Estimated by a model fitted to DFT

| crystal | symmetry | case | method | remark | result |
|---|---|---|---|---|---|
| α-Al2O3 | - | nearest-neighbor pair of a cobalt interstitial and a Ga_Al substitution | ML-predicted HSE06 | shallow levels aren't counted | E(0/-1) − E_VBM 6.53 eV |
| 2H-MoS2 | - | interstitial C and a single N atom replacing S side by side | ML-HSE06 | shallow levels aren't counted | transition level above valence band (+1/-1) 1.36 eV |
| monoclinic HfO2 | P21/c | Ba_Hf-Hf_O pair | ML-estimated HSE06 | shallow levels aren't counted | +2/0 charge-state transition energy above the VBM 3.68 eV |
| 2H-AlN | - | extra, interstitial nitrogen atom beside carbon substituting for nitrogen | estimated HSE06 | shallow levels aren't counted | energy of the 0/-1 transition above the valence band top 3.58 eV |
| β-Si3N4 | - | C_N-Mg_Si pair | ML-estimated HSE06 | shallow levels aren't counted | energy of the 0/-1 transition above the valence band top 1.43 eV |
| diamond (C) | - | Cl_i interstitial beside a N atom occupying a C site | estimated HSE06 | shallow levels aren't counted | position of the +1/0 level above the VBM 1.96 eV |
| rhombohedral LaAlO3 | R-3c | single O interstitial in the first coordination shell of Sn substituting for Al | ML-predicted HSE06 | shallow levels aren't counted | thermodynamic charge transition level (+1/-1) from the valence band 2.84 eV |
| 4H-SiC | P63mc | B on Si's site next to interstitial N | ML-estimated HSE06 | shallow levels aren't counted | 0/-1 level relative to the VBM 2.06 eV |
| m-ZrO2 | - | Ta on Zr's site next to interstitial Fe | estimated HSE06 | shallow levels aren't counted | thermodynamic charge transition level (+2/+1) from the valence band 3.41 eV |
| cubic Y2O3 | - | W_Y substitution paired with Zn on the Y site | surrogate HSE06 | shallow levels aren't counted | thermodynamic charge transition level (+1/0) from the valence band 3.31 eV |